Surrogate-model predictions

* crystalline InGaZnO4, with Ga and Zn ordered in rows, nearest-neighbour configuration of a single Ba atom replacing Zn and substitutional B on the Ga site: ML-HSE06 (remark: shallow levels aren't counted) transition level above valence band (+2/+1) 0.18 eV
* MgO (Fm-3m), As_O-Zn_Mg complex: ML-predicted HSE06 (remark: shallow levels aren't counted) transition level above valence band (+1/0) 2.18 eV
* monoclinic HfO2, substitutional Mo on the Hf site paired with the K_i defect at nearest-neighbour distance: estimated HSE06 (remark: shallow levels aren't counted) transition level for 0/-2 relative to the VBM 5.21 eV
* 3C-SiC, nearest-neighbor pair of Cd at a C site and B at a C site: surrogate HSE06 (remark: shallow levels aren't counted) position of the +1/0 level above the VBM 0.91 eV
* baddeleyite (ZrO2), Be_Zr-Co_i pair: estimated HSE06 (remark: shallow levels aren't counted) transition level above valence band (+1/0) 1.74 eV
* bixbyite In2O3, Si occupying one O site as a nearest neighbour of one Cl atom in an interstitial position: ML-estimated HSE06 (remark: shallow levels aren't counted) +3/+1 level, VBM-referenced 1.78 eV
* α-quartz SiO2, complex of substitutional aluminum on the silicon sublattice and a vacant silicon site: estimated HSE06 (remark: shallow levels aren't counted) location of ε(+1/0) above the valence band edge 0.8 eV
* wurtzite GaN, Be on Ga's site next to Ga on N's site: ML-HSE06 (remark: shallow levels aren't counted) location of ε(+4/+3) above the valence band edge 0.02 eV
* wurtzite AlN, P replacing an Al atom beside Br at a N site: ML-estimated HSE06 (remark: shallow levels aren't counted) position of the 0/-2 level above the VBM 4.97 eV
* silicon, nearest-neighbour pair of In occupying one Si site and Pd on the Si sublattice: surrogate HSE06 (remark: shallow levels aren't counted) position of the +1/0 level above the VBM 0.45 eV
* Si2N2O (Cmc21), F on N's site next to interstitial vanadium (V, which isn't a vacancy): surrogate HSE06 hybrid DFT (remark: shallow levels aren't counted) (+1/+2) CTL above the VBM 1.84 eV
* θ-Al2O3, complex of copper at an aluminum site and germanium replacing an aluminum atom: surrogate HSE06 (remark: shallow levels aren't counted) thermodynamic charge transition level (-1/-3) from the valence band 6.08 eV
* bulk 2H-MoS2, C_Mo-Mn_i complex: surrogate HSE06 (remark: shallow levels aren't counted) transition level above valence band (+1/0) 0.52 eV
* h-BN (P63/mmc), empty B lattice site and the Ga-on-B substitution side by side: surrogate HSE06 (remark: shallow levels aren't counted) transition level above valence band (-2/-3) 4.82 eV
* hafnon (HfSiO4), first-neighbour pair formed by substitutional Mg on the Hf site and a single N atom replacing O: ML-estimated HSE06 (remark: shallow levels aren't counted) ε(+2/+1) − E_V 1.58 eV
* α-quartz GeO2, missing oxygen atom beside iodine on the oxygen site: estimated HSE06 (remark: shallow levels aren't counted) +3/+1 thermodynamic level (from VBM) 1.96 eV
* rutile SnO2, Mo on Sn's site next to S on O's site: ML-predicted HSE06 (remark: shallow levels aren't counted) energy of the +8/+6 transition above the valence band top 0.18 eV
* HfZrO4 (Pc), Se occupying one O site adjacent to an extra N atom between lattice sites, an ordered alloy: ML-HSE06 (remark: shallow levels aren't counted) +1/-1 ionization level above the VBM 2.72 eV
* rhombohedral LaAlO3, nearest-neighbour pair of the Ga-on-La substitution and the Fe_i defect: estimated HSE06 (remark: shallow levels aren't counted) location of ε(+1/0) above the valence band edge 3.69 eV
* cubic GaAs, single Cu interstitial in the first coordination shell of one Se atom in place of a host As atom: ML-HSE06 (remark: shallow levels aren't counted) position of the +2/0 level above the VBM 0.91 eV
* 2H-WSe2, Be_W-Sc_W pair: ML-predicted HSE06 (remark: shallow levels aren't counted) transition level for -2/-3 relative to the VBM 1.25 eV
* zinc-blende SiGe, Au on Si's site next to interstitial C, an ordered alloy: ML-HSE06 (remark: shallow levels aren't counted) transition level above valence band (-1/-2) 1.02 eV
* wurtzite ZnO, Se at an O site beside S in place of one O atom: ML-predicted HSE06 (remark: shallow levels aren't counted) +1/0 thermodynamic level (from VBM) 0.59 eV